These notes report only estimates from a machine-learned model of what the named methods would give, not calculations or measurements. Some random noise has been added.

Next is Pt(001) bonded to RuO2(101) (rutile structure) with 0.70 ML of P in between (remark: not checked against measurements), where estimated r2SCAN puts the relaxed adhesion energy (work per area to split the interface, minimized over which surface keeps the impurity) at 2.12 J/m2.
For the work of separation after relaxation for an overlayer of Ni(111) on rutile-type SnO2(100) with 6.6 atoms/nm² of Cl at the buried interface (remark: not checked against measurements), the estimated r2SCAN value is 0.0 J/m².
This section concerns substitutional Be and Co at an interstitial site on neighbouring sites in germanium, whose pair binding energy (neutral charge states, negative if unbound) in estimated HSE06 is 1.9 eV.
For reference, the estimated HSE06 binding energy (drop in energy from two distant neutral defects to one neutral pair) for W at an interstitial site adjacent to the Ca-on-Ge substitution in SiGe, ordered as zinc blende (the real alloy is random) is 2.1 eV.
Property: interface segregation energy; system: a single As atom replacing Si at the junction of Mo3Ge and SiGe(110) (remark: an idealized interface); estimated r2SCAN value: -0.9 eV.
Within estimated r2SCAN+rVV10, the relaxed work of adhesion for the Ga(010)/Sr-ended cubic perovskite-type SrVO3(001) boundary decorated with H at 6.9 atoms per nm² (remark: this method has passed no lab check, and failed one on pairs that react) comes to 0.7 J/m2.
For reference, the estimated HSE06 pair binding energy for a single Ta adatom in the first coordination shell of one Ta atom adsorbed on the sheet in monolayer WSe2 (remark: all defects neutral) is about 0.8 eV.
For S substituting for Ge and one N atom in an interstitial position on neighbouring sites in germanium, estimated HSE06 gives the defect-pair binding energy (all species neutral, positive for attraction) as about 2.18 eV.
Question: For Ga(010) bonded to molybdenum disilicide-type WSi2(001) with C at 1.10 monolayer coverage in between (remark: not checked against measurements), what is the impurity-modified work of separation in estimated r2SCAN? Answer: 0.7 J/m².
